A fitted model's guesses for known or invented materials (not simulated directly).

With ML-r2SCAN+rVV10 with HSE06 band edges, we obtain for a hexagonal NdGa<sub>2</sub>(10-12) contact to cubic silicon(100) (remark: this method failed a lab check; 4f levels left out) a hole barrier height of 0.6 eV. With ML-r2SCAN+rVV10 with HSE06 band edges, we obtain for a tetragonal tantalum dioxide (100) contact to rock-salt lithium fluoride (100) (remark: this method failed a lab check) a hole barrier height of 6.3 eV. With ML-r2SCAN+rVV10 with HSE06 band edges, we obtain for a tetragonal Ti<sub>3</sub>Ge(110) contact to rhombohedral Sr<sub>3</sub>P<sub>2</sub>O<sub>8</sub>(01-15) (remark: this method failed a lab check) a hole barrier height of 5.3 eV. Calculations on a hexagonal beryllium(0001) contact to C-type thulium oxide (110) with ML-r2SCAN+rVV10 with HSE06 band edges (remark: this method failed a lab check; 4f levels left out) yield a hole barrier height of 3.8 eV. With ML-r2SCAN+rVV10 with HSE06 band edges, we obtain for Fm-3m TiC(100) on R-3 MgPSe3(0001) (remark: this method failed a lab check) a hole barrier height of 2.2 eV. With ML-r2SCAN+rVV10 with HSE06 band edges, we obtain for a cubic ruthenium aluminide (110) contact to cubic sodium bromide (100) (remark: this method failed a lab check) a hole barrier height of 3.5 eV. With ML-r2SCAN+rVV10 with HSE06 band edges, we obtain for a tetragonal pentatantalum trisilicide (211) contact to orthorhombic AlInN<sub>2</sub>(010) [wurtzite (10-10)] (remark: this method failed a lab check) a hole barrier height of 2.1 eV. With ML-r2SCAN+rVV10 with HSE06 band edges, we obtain for a hexagonal zirconium(0001) contact to tetragonal germanium dioxide (100) (remark: this method failed a lab check) a hole barrier height of 3.9 eV. Calculations on a titanium disilicide (001) [Fddd] contact to α-ThSiO<sub>4</sub>(110) with ML-r2SCAN+rVV10 with HSE06 band edges (remark: this method failed a lab check) yield a hole barrier height of 4.9 eV. Calculations on a L12 ScRh<sub>3</sub>(100) contact to monoclinic Cu<sub>2</sub>SiS<sub>3</sub>(010) with ML-r2SCAN+rVV10 with HSE06 band edges (remark: this method failed a lab check) yield a hole barrier height of 1.1 eV. With ML-r2SCAN+rVV10 with HSE06 band edges, we obtain for a CaCu5-type ThIr<sub>5</sub>(11-21) contact to cubic barium selenide (100) (remark: this method failed a lab check) a hole barrier height of 2.1 eV. With ML-r2SCAN+rVV10 with HSE06 band edges, we obtain for P4/mmm Ba2Nb5O9(001) on Pnma BiCuS2(001) (remark: this method failed a lab check) a hole barrier height of 1.2 eV.